Calculated results with some random noise added

HfZrO4 (space group Pc), N on O's site next to W on Hf's site, an ordered alloy by approximate HSE06 (remark: a level of N_O–W_Hf may be missing) -> charge-state transition level (0/+) referenced to the VBM 3.27 eV